Calculated results with some random noise added

[approximate HSE06] 4H-SiC (space group P63mc), Ga at a Si site paired with S substituting for C: position of the +1/0 level above the VBM = 2.62 eV
[approximate HSE06] α-Al2O3, La on Al's site next to La on Al's site: 0/-1 ionization level above the VBM = 7.88 eV
[approximate HSE06] monoclinic HfO2, substitutional barium on the hafnium sublattice paired with sulfur substituting for oxygen: binding energy (positive if they attract) (Ba_Hf(-2) + S_O(0) → Ba_Hf–S_O(-2)) = 0.08 eV
[approximate HSE06] beta-Ga2O3 (space group C2/m), complex of Be in place of one Ga atom and Sn substituting for Ga: binding energy (positive if they attract) (Be_Ga(-1) + Sn_Ga(+1) → Be_Ga–Sn_Ga(0)) = 0.48 eV